Rough figures, taken from calculations and perturbed at random.

If you need the E_c(BaTe) - E_c(SiC) for SiC (100) (F-43m) with a cubic BaTe (100) overlayer, approximate r2SCAN+rVV10 with HSE06 band edges gives -0.45 eV.
For Ga on Al's site next to Ga on Al's site in θ-Al2O3 (C2/m), approximate PBE0 gives the binding energy for (Ga_Al-Ga_Al)^0 from Ga_Al^0 + Ga_Al^0 (> 0 is attractive) as about 0.30 eV.
Using approximate r2SCAN, we find that the most negative segregation energy for the W(Si) alloy at 900 K is -2.67 eV.
Our approximate HSE06 estimate of the binding energy for neutral defects (> 0 is attractive) for the C_O–W_Hf complex in monoclinic hafnium oxide (remark: C_O–W_Hf can rearrange into a lower defect) is 3.66 eV.
We consider nitrogen substituted for germanium or silicon at the interface of Si0.75Ge0.25 grown on Si(001) (0.84×10¹⁴ per cm²) (remark: another sort of site lies lower; the alloy is an ordered stand-in; a nearly equal site gives another shift), for which the approximate r2SCAN energy of segregation from the silicon interior to the interface is -0.09 eV.
Based on approximate r2SCAN with HSE06 band edges, the n-type Schottky barrier height for Mo/BeTe (110) (remark: this method failed a lab check: a barrier's change between two contacts on one III–V crystal; this method failed a lab check: a barrier's change between two nitrides or other such compounds on Si or Ge) is estimated at 1.1 eV.
The entry for a Zn0.0625Cd0.9375S0.0625Se0.9375/In0.1875Ga0.8125Sb heterostructure on AlSb(110) (remark: this method failed a lab check: barrier for electrons) records the approximate HSE06 + SOC E_c(In0.1875Ga0.8125Sb) - E_c(Zn0.0625Cd0.9375S0.0625Se0.9375) as 0.68 eV.
Next is monolayer PbO stacked on monolayer MoS2, where approximate r2SCAN+rVV10 with HSE06 band edges puts the E_c(PbO) - E_c(MoS2) at about 2.42 eV.
Approximate HSE06 puts the binding energy for E_F = E_v + E_g/2 (> 0 is attractive) for the Si_B–H_i complex in cubic boron nitride at -0.31 eV.
